Estimates for ideal, clean interfaces

With ML-predicted r2SCAN+rVV10, we obtain for the fcc Co(111)/hexagonal BaAg5(0001) interface a work of separation of 2.39 J/m^2.